| Compound | Space group | Method | Remark | Result |
|---|---|---|---|---|
| Pt4Sc3Cu | P4/mmm, tetragonal | ML-r²SCAN | - | ε″ (interband, 0.5 eV) 51 |
| In0.4375Ga0.5625As/In0.5625Al0.375Ga0.0625As0.625P0.375 on InP(001) | - | ML-HSE06 + SOC | - | predicted bandgap of the first layer 0.63 eV |
| ScGe on GaN(0001) | - | ML-r²SCAN with HSE06 band edges | this method failed a lab check | Schottky barrier Φ_p 2.39 eV |
| GaBeCa | P6_3/mmc, hexagonal | ML-r²SCAN | - | Debye characteristic temperature from the first moment of the phonon spectrum 428 K |